# Machine-learning estimates for possibly hypothetical materials

ML-r2SCAN+rVV10, averaged at 300 K gives Fr4Cs3NbS3O3 (C2/m) a direction-averaged hole mass of 4.9 m0.
ML-r2SCAN+rVV10 gives SbP2H14C14N2 (P-1) a hole effective mass mh* of 4.3 m0.
ML-r2SCAN+rVV10 gives C8H8HoNO9 (P-1) a hole effective mass mh* of 11.9 m0.
ML-r2SCAN+rVV10 predicts that CdAlBS4 (C2/m) has a hole effective mass mh* of 1.37 m0.
ML-r2SCAN gives CsRbK2Sb2O5 (Cm) a hole effective mass mh* of 3.9 m0.
ML-r2SCAN+rVV10 gives Tl2PuBr4Cl2 (C2/m) a hole effective mass mh* of 1.96 m0.
ML-r2SCAN predicts that B10H21C10IO6 (P1) has a hole effective mass mh* of 10.0 m0.
ML-r2SCAN gives Cd2ZnBr6 (P2/m) a hole effective mass mh* of 2.02 m0.
ML-r2SCAN gives NaSnP (P63mc) a hole effective mass mh* of 0.48 m0.
ML-r2SCAN+rVV10 gives ordered Rb2AgTe3Se9 (P-1) a hole effective mass mh* of 1.21 m0.
ML-HSE06 with spin-orbit coupling where it matters, averaged at 300 K, over all directions gives AgHgInTe3 (Cc) (carriers: holes) a HSE06 mean hole effective mass mh* of 0.42 m0.
ML-r2SCAN predicts that CaMgAl6O8(OH)6·3H2O (P2/c) has a hole effective mass mh* of 5.6 m0.